A machine-learned model estimated all of the following values to approximate the stated functional; they are not calculations or measurements. Some random noise has been added.

Using surrogate r2SCAN, we find that the solute segregation energy (energy with the dopant at its preferred interface site less that with it in the semiconductor) for the Fe_i defect in the interfacial region of Eu/Si(001) (remark: an idealized interface) is about -4.67 eV.
For a pair of adjacent defects in litharge-type SnO comprising substitutional Ga on the Sn site and Sr occupying one Sn site, the surrogate HSE06 binding energy (energy released when two neutral defects form a neutral pair) is about 0.6 eV.
Next is an extra Sc atom between lattice sites at the buried interface of Ni2Si-covered Ge(110) (remark: an idealized interface), where surrogate r2SCAN puts the interfacial dopant segregation energy at -2.20 eV.
For a system consisting of one C atom in place of a host Si atom at an interface site in the amorphous HfO1.22N0.52/SiGe(001) stack (remark: an idealized interface; a learned potential made the glass), the surrogate r2SCAN interface segregation energy is -0.91 eV.
Estimated interfacial segregation energy for interstitial Cr placed at the Cd-on-SiGe(110) interface (remark: an idealized interface) (surrogate r2SCAN): -0.51 eV.
The surrogate r2SCAN+rVV10 data give the work of adhesion (energy per area to part the interface into relaxed surfaces, leaving the impurity where the energy is lower) for the Sb(0001)/C-ended W2C(110) (ζ-Fe2N structure) boundary decorated with 12.5 S atoms per square nanometre (remark: this method has passed no lab check, and failed one on pairs that react) as about 0.4 J/m2.
Property: complex binding energy (sum of the two neutral formation energies minus that of the neutral pair); system: a pair of adjacent defects in zinc-blende GaAs comprising interstitial Al and Sb at a site normally held by As; surrogate HSE06 value: about 0.4 eV.
We consider one Se atom in place of a host Si atom at an interface site in the Mo/SiGe(110) stack (remark: an idealized interface), for which the surrogate r2SCAN segregation energy per atom (most stable interface position minus a position inside the semiconductor) is about -2.3 eV.
In the case of one Sc atom in an interstitial position trapped at the O vacancy in Ga2O3, the defect-pair binding energy (all species neutral, positive for attraction) from surrogate HSE06 is about 0.5 eV.
Checked the surrogate HSE06 pairwise binding energy for a single Ta interstitial and a single C interstitial on neighbouring sites in SiGe (remark: all defects neutral) and got about 1.3 eV.
Entry for Rh(111) deposited over O at a coverage of 1/3 ML on olivine-type BeAl2O4(100) (remark: this method failed a lab check: a work of adhesion's change between two substrates): surrogate r2SCAN+rVV10 relaxed adhesion energy (work per area to split the interface, minimized over which surface keeps the impurity) = about 1.30 J/m².
The surrogate HSE06 value of the sequential binding energy (energy with which the preformed neutral cluster holds one further neutral interstitial) for Al at an interstitial site trapped by a single Sn3V defect in Si is 3.3 eV.
For the binding energy (separated minus paired, all defects neutral) for Ru on the Si sublattice next to a substitutional N atom in Si, the surrogate HSE06 value is about 2.10 eV.
Checked the surrogate r2SCAN segregation energy (dopant energy at the best interface site minus that inside the semiconductor) for one Mo atom in an interstitial position located at the Si(111)/YGe boundary (remark: an idealized interface) and got about -0.7 eV.
